Rough figures, taken from calculations and perturbed at random

Compound  Space group  System  Functional  Remark  Result
bulk 2H-MoS2  -  Se in place of one S atom beside C on the S site  approximate HSE06  C_S–Se_S(-1) has its parts in two layers; C_S–Se_S(-2) has its parts in two layers  ε(-1/-2) − E_V 1.69 eV
MgO  Fm-3m  interstitially diffusing Br with charge +1, rock-salt  approximate r2SCAN  The lowest form's or the saddle's largest moves, in the smaller cell and then in HSE06, add up to over 0.8 Å, so HSE06's value is less sure  energy barrier for diffusion (excluding formation) (in all three dimensions) 2.76 eV
zircon (ZrSiO4)  -  F occupying one O site in the first coordination shell of a single N atom replacing O  approximate HSE06  -  binding energy (positive if they attract) (F_O(+1) + N_O(0) → F_O–N_O(+1)) 0.41 eV
WS2  P63/mmc  Ti interstitial with charge +1, bulk 2H, unpaired electrons: 3  approximate HSE06  -  rate-limiting migration barrier (within the (0 0 1) plane) 1.09 eV
polar orthorhombic HfO2  -  La on Hf's site next to Mg on Hf's site  approximate HSE06  the host may rearrange around La_Hf–Mg_Hf(+1)  (+1/0) level measured from the valence band maximum 0.95 eV
HfZrO4  Pc  nearest-neighbor pair of Y replacing a Hf atom and Ta on the Hf site, an ordered alloy  approximate HSE06  -  binding energy associated with Ta_Hf(0) + Y_Hf(-1) → Ta_Hf–Y_Hf(-1) 0.3 eV
bixbyite Y2O3  -  hafnium substituting for yttrium paired with zirconium replacing an yttrium atom  approximate HSE06  -  +2/+1 level, VBM-referenced 4.96 eV
wurtzite ZnO  P63mc  complex of sodium at a zinc site and a zinc vacancy  approximate HSE06  -  -2/-3 thermodynamic level (from VBM) 1.95 eV
hexagonal GaN  -  C on N's site next to Li on Ga's site  approximate HSE06  C_N–Li_Ga can rearrange into a lower defect  charge transition level (+1/-2) below the conduction band minimum 1.87 eV
cubic CaF2  -  Y on Ca's site next to interstitial H  approximate HSE06  the host may rearrange around Y_Ca–H_i(-1)  E(0/-1) − E_VBM 8.79 eV
SiGe, ordered as zinc blende (the real alloy is random)  -  Sn on Ge's site next to a vacancy of Ge  approximate HSE06  Sn_Ge–v_Ge(-2) can rearrange into a lower defect; Sn_Ge(0) can rearrange into a lower defect; v_Ge(-3) can rearrange into a lower defect  complex binding energy with E_F at the conduction band's bottom -0.14 eV
zinc-blende ZnS  F-43m  S monovacancy adjacent to Cl on the S sublattice  approximate HSE06  the host may rearrange around Cl_S–v_S(0)  binding energy (positive if they attract) (between neutral defects) 1.14 eV
YOF  R-3m  migration of interstitial Mo, rhombohedral, charge +2  approximate r2SCAN  In r2SCAN the search met a form with two or more host atoms on other elements' sites, 3.9 eV under the path's top; The program warned of excitonic_instability at the lowest form or on the highest hop, so an electronic state may not be the lowest  activation energy for migration (within the (0 0 1) plane) 5.09 eV
zinc-blende GaP  -  Zn-on-Ga substitution in the first coordination shell of the Si-on-Ga substitution  approximate HSE06  -  binding energy evaluated at the conduction band's bottom 0.53 eV
cubic Sc2O3  Ia-3  F on O's site next to a vacancy of O  approximate HSE06  -  binding energy of the complex formed via F_O(+1) + v_O(+2) → F_O–v_O(+3) -0.46 eV
monoclinic ZrO2  -  nearest-neighbor pair of a F_i interstitial and niobium at a zirconium site  approximate HSE06  Nb_Zr–F_i can rearrange into a lower defect; F_i can rearrange into a lower defect  binding energy (positive if they attract) (Nb_Zr(-1) + F_i(-1) → Nb_Zr–F_i(-2)) -0.09 eV
hexagonal GeO2  -  nearest-neighbor pair of substitutional N on the O sublattice and Al at a Ge site  approximate HSE06  -  binding energy (positive if they attract) (Fermi level at mid-gap) -0.56 eV
C  Fd-3m  N on the C site paired with a H_i interstitial  approximate HSE06  -  pair binding energy for a Fermi level at the conduction band's bottom 1.85 eV
HfSiO4  I41/amd  yttrium at a hafnium site  approximate HSE06  -  transition level above valence band (0/-1) 0.59 eV
cubic In2O3  -  single H interstitial immediately neighbouring Mo substituting for In  approximate HSE06  -  thermodynamic +3/+2 level above the valence band 1.76 eV
4H-SiC  -  S at a C site next to S on the C site  approximate HSE06  -  position of the +2/+1 level above the VBM 2.64 eV
alpha-Al2O3  R-3c  Ga_Al substitutional defect and one C atom in place of a host Al atom side by side  approximate HSE06  -  stabilization energy of the pair in C_Al(+1) + Ga_Al(0) → C_Al–Ga_Al(+1) -0.05 eV
rutile TiO2  P42/mnm  vacant Ti site in the first coordination shell of an extra H atom between lattice sites  approximate HSE06  sensitive to the host's soft mode; the host may rearrange around v_Ti–H_i(+1); the host may rearrange around v_Ti(0)  binding energy (attraction positive) for v_Ti(0) + H_i(+1) → v_Ti–H_i(+1) 0.46 eV
zinc-blende GaAs  F-43m  Si_Ga-V_As pair  approximate HSE06  Si_Ga–v_As can rearrange into a lower defect; v_As can rearrange into a lower defect  charge-conserving binding energy for Si_Ga(+1) + v_As(+1) → Si_Ga–v_As(+2) -0.39 eV